Wherever a method is named below, the value is a machine-learned estimate of what it would give, not a calculation or measurement. Some random noise has been added.

For the (F_Si–S_Si) defect complex in Si-I, we find the ML-HSE06 binding energy of the complex for neutral defects (energy cost of separating the pair) to be about 2.4 eV.
According to ML-HSE06, the binding energy (positive if they attract) (between neutral defects) for a nearest-neighbor Re_{W}–Zn_{i} pair in tungstenite (tungsten disulfide) (#194) equals about 1.13 eV.
The ML-r2SCAN segregation energy (final minus initial energy as the dopant leaves the semiconductor interior for the best interface site) for a single carbon interstitial in the interfacial region of Hf$_{2}$Au (relaxed from COD 1510176)/Si(110) (remark: an idealized interface) is -2.9 eV.
Using ML-HSE06, we find that the association energy (neutral defects, positive means attraction) for the Znᵢ–Ca_{Zn} pair in zinc-blende ZnS is about 0.63 eV.
This section concerns an interstitial molybdenum atom where Cu$_{3}$Se$_{2}$ meets Si(001) (remark: an idealized interface), whose segregation energy per atom (most stable interface position minus a position inside the semiconductor) in ML-r2SCAN is about -1.1 eV.
